ML-r²SCAN+rVV10 with HSE06 band edges predicts that a film of ZrPtGe(001) [Pnma] on SrZrO₃(010) [Pnma] (remark: this method failed a lab check) has an electron barrier height of 1.66 eV.

ML-r²SCAN+rVV10 with HSE06 band edges gives a film of Mn₃Ga(112) [I4/mmm] on Si₂N₂O(110) [Cmc2₁] (remark: this method failed a lab check) an electron barrier height of 3.93 eV.

ML-r²SCAN+rVV10 with HSE06 band edges gives a film of VB₂(10-11) [P6/mmm] on Bi₂TeO₆(111) [Cmce] (remark: this method failed a lab check) an electron barrier height of 0.21 eV.

ML-r²SCAN+rVV10 with HSE06 band edges predicts that P6/mmm LaGa2(10-11) on Pnma Cd2GeAs4(001) (remark: this method failed a lab check) has an electron barrier height of 0.49 eV.

ML-r²SCAN+rVV10 with HSE06 band edges predicts that Fd-3m ScNi2(110) on P-3m1 CaZn2P2(0001) (remark: this method failed a lab check) has an electron barrier height of 0.78 eV.

ML-r²SCAN+rVV10 with HSE06 band edges predicts that Fd-3m NdPt2(110) on F-43m AgI(110) (remark: this method failed a lab check; 4f levels left out) has an electron barrier height of 0.78 eV.

ML-r²SCAN+rVV10 with HSE06 band edges gives a film of HfRu(110) [Pm-3m] on InF₃(01-12) [R-3c] (remark: this method failed a lab check) an electron barrier height of 0.14 eV.

ML-r²SCAN+rVV10 with HSE06 band edges gives a film of Ni₃P(110) [I-4] on GaN(0001)A [P6₃mc] (remark: this method failed a lab check) an electron barrier height of 1.25 eV.